Q: What does ML-r2SCAN with hybrid band edges give for amorphous Ac0.6Hf0.4O1.7 on 4H-SiC (remark: a learned potential made the glass; this method failed a lab check)?
A: The electron barrier is 0.28 eV.

Q: What does ML-DFT (r2SCAN) give for rhombohedral Sr$_2$Pt$_3$ (No. 166)?
A: The bulk modulus is 82 GPa.

Q: What does ML-hybrid DFT (HSE06) give for carbon incorporated on the oxygen sublattice in monoclinic Ca$_3$W$_2$O$_9$ (No. 15) (remark: further charges may be stable)?
A: The transition level above valence band (+1/0) is 3.23 eV.

Task: estimate the ML-DFT (r2SCAN) result for monoclinic Na$_5$HfAs$_3$ (No. 14).
Answer: static permittivity 12.7